Estimates, from a fitted model

Columns: ML-estimated melting point [K]; ML-estimated volume per atom [Å³]
AgP2SbSe6 is 775 25.2
Br3CoRb is 777 29.5
tetragonal Mg4Se3Sn (space group #140) is 1459 22.9
Rh3SSb2Se is 1286 18.45
Mn0.4Mg0.6Cl2 is 878 22.7
Ga2S4Sn2Te3 is 953 28.3
BiSI0.31Cl0.69 is 823 26.8
SbF5 is 374 15.06
Nd3YbSe6 is 1853 25.9
O4Ta is 1024 14.04
Mn2OY is 1816 14.92
HoBr0.099S0.891O0.006 is 2386 21.0
Na2ZnSi5O12 is 1285 12.91
F4LaLi is 1183 12.79
Pd7Te2 is 1239 16.13
BaHgI2Cl2 is 728 35.5